Surrogate-model predictions for real and hypothetical materials (not first-principles results)

Calculations on Cu2MoO3(011) in P-1 with ML-DFT (r2SCAN) yield an electron work function of 4.8 eV.
With ML-DFT (r2SCAN), we obtain for ScRhO2(11-3) in R-3m an electron work function of 3.9 eV.
Calculations on Zr6Te2Os3O(210) in Pca2_1 with ML-DFT (r2SCAN) yield an electron work function of 3.6 eV.
With ML-DFT (r2SCAN), we obtain for the (151) surface of Tb4CuS3 in Cmmm an electron work function of 2.8 eV.
Calculations on Ba5Zr10ScS10(001) in I4/mmm with ML-r2SCAN+D4 yield an electron work function of 2.0 eV.
With ML-DFT (r2SCAN), we obtain for Sc4Pt2Au(10-110) in R-3m an electron work function of 3.4 eV.
Calculations on ZrSc2(11-21) in P6/mmm with ML-DFT (r2SCAN) yield an electron work function of 3.2 eV.
Calculations on the (103) surface of Ru5Y3 in P4/mmm with ML-DFT (r2SCAN) yield an electron work function of 3.5 eV.